Surrogate-model predictions

Crystal; Space group; Case; Theory; Remark; Result
monoclinic HfZrO₄; Pc, no. 7; zirconium-site lanthanum complexed with oxygen-site phosphorus, long-range-ordered alloy; ML-estimated HSE06; -; Eb (positive means attraction) for neutral pair from neutral constituents 2.64 eV
quartz (SiO₂); P3₂21, no. 154; silicon-site beryllium complexed with silicon-site zinc; estimated HSE06; -; Eb (positive means attraction) for Be(Si)⁰ + Zn(Si)⁰ ⇌ (Be(Si)–Zn(Si))⁰ 2.08 eV
zinc-blende GaAs; -; vacancy on the gallium sublattice complexed with the chromium interstitial; ML-predicted HSE06; shallow levels aren't counted; (-1/-2) CTL above the VBM 1.11 eV
fcc Au; -; vacancy-assisted diffusion of substitutional cobalt on gold sites; estimated r2SCAN; -; migration barrier 0.69 eV
c-BAs; -; boron-site lanthanum complexed with a vacancy on the boron sublattice; ML-HSE06; shallow levels aren't counted; (+1/0) CTL above the VBM 0.08 eV
wurtzite GaN; P63mc; Cu on Ga's site next to interstitial N; ML-HSE06; shallow levels aren't counted; (+2/+1) CTL below the CBM 2.89 eV
baddeleyite (ZrO₂); -; zirconium-site sodium complexed with zirconium-site tantalum; ML-HSE06; shallow levels aren't counted; (-2/-3) CTL above the VBM 5.17 eV
alpha-quartz GeO₂; P3₁21, no. 152; germanium-site magnesium complexed with germanium-site yttrium; ML-HSE06; shallow levels aren't counted; (+1/0) CTL above the VBM 1.57 eV